# Neural-network predictions for possibly hypothetical materials (not first-principles results)

A neutral O vacancy in Gd2W3O12 in Ia-3d (O-rich) was studied in ML-DFT-r2SCAN, where its formation energy equals 5.39 eV. CuCoGaF6 in P-31c was studied in ML-r2SCAN+U, where its m_e* equals 0.53 mₑ. Within ML-r2SCAN+rVV10, rhombohedral Nd(HCO2)3 in R3m, No. 160 (at T = 300 K) is found to have an isotopically pure κ_ph of 2.91 W/m·K. amorphous Si23.9Na11.3Ca3.6Y1.6O59.5 was studied in ML-r2SCAN+rVV10 (remark: a learned potential made the glass), where its Young modulus equals 58 GPa. Within an ML model of the study of adsorption in HSE06+D4 (starting from r2SCAN+rVV10's structures), the (30-1) surface of ZnBe2Se3 in C2 is found to have an oxygen adsorption energy E_ads at the HSE06-D4 level of 1.18 eV. Within ML-DFT-r2SCAN, tetragonal Nb2YSi2 in I4/mmm, No. 139 is found to have a shear modulus of 67 GPa. Within ML-DFT-r2SCAN, orthorhombic Sn2Mn4Ba in Pnnm, No. 58 is found to have a formation energy per atom of -0.23 eV per atom. GaP/GaAs, pseudomorphic on In0.4375Ga0.5625P(001) was studied in ML-HSE06 + SOC (remark: this method failed a lab check), where its valence band offset ΔE_v (positive if lower in GaAs) equals -0.33 eV. Within ML-r2SCAN+rVV10 with HSE06 band edges, RuAl(110) on MgF2(110) (rutile structure) is found to have a Schottky barrier height for electrons of 2.86 eV. a film of Zn(0001) on Ta2O5(111) was studied in ML-r2SCAN+rVV10 (remark: this method failed a lab check), where its interface separation energy equals 0.49 J/m². Within ML-DFT-r2SCAN, tetragonal VZr in P4/nmm, No. 129 is found to have a formation energy per atom of 0.07 eV per atom. Within ML-r2SCAN+rVV10, monolayer BiOI on Sb(0001) is found to have a work of adhesion W_adh for rigid separation of 0.23 J/m². a rhombohedral Fe3Sc(02-21) slab in R-3m, No. 166 was studied in ML-DFT-r2SCAN, where its surface energy per unit area equals 2.17 J/m². triclinic V6BiGdO18 in P1, No. 1 (at T = 300 K) was studied in ML-DFT-r2SCAN, where its isotopically pure κ_ph equals 1.03 W/m·K. Within ML-r2SCAN+U, trigonal CrNa3Cl6 in P-31c, No. 163 is found to have a m_e* of 14.9 mₑ. Within an ML model of a dielectric-dependent hybrid + SOC, Sr0.5Ca0.5SnO3/La0.5Y0.5ScO3, pseudomorphic on La0.5Y0.5Ga0.5Sc0.5O3(001) (remark: this method failed a lab check) is found to have a conduction band offset ΔE_c (positive if lower in Sr0.5Ca0.5SnO3) of 2.34 eV. Within ML-r2SCAN with HSE06 band edges, Br on O's site in KErO2 in R-3m (in the growth that favours it most) (remark: further charges may be stable) is found to have a defect formation energy at mid-gap of 2.26 eV. Within ML-DFT-r2SCAN, a largely disordered PtY gate electrode on amorphous Al2O3 (remark: a learned potential made the glass; this method failed a lab check) is found to have an effective metal work function of 3.40 eV. a 4H-SiC channel with an amorphous Al0.6Si0.4O1.24N0.31 dielectric was studied in ML-r2SCAN with hybrid band edges (remark: a learned potential made the glass; this method failed a lab check), where its ΔE_c (barrier for electrons) equals 1.45 eV. The (001) surface of Sr3ZnAu4 in Pmmn was studied in ML-DFT-r2SCAN, where its work function φ equals 2.62 eV. Within ML-DFT-HSE06, the (100) surface of CuMoO4 in P2/c (from the bulk band edges) is found to have an ionisation energy of 8.20 eV. the Ta(110)–monolayer TiS3 interface was studied in ML-r2SCAN+rVV10 with HSE06 band edges (remark: this method failed a lab check), where its Schottky barrier height for electrons equals -0.05 eV. A Va_Sc[0] center in cubic InSc2Y8Se10 in Fm-3m, No. 225 (μ_Sc at the Sc-rich limit) was studied in ML-DFT-r2SCAN, where its formation energy equals 0.27 eV. Within ML-DFT-HSE06, an orthorhombic B2PbO5(0 0 1) slab in Pnma, No. 62 (from the bulk band edges) is found to have an ionisation energy of 8.73 eV.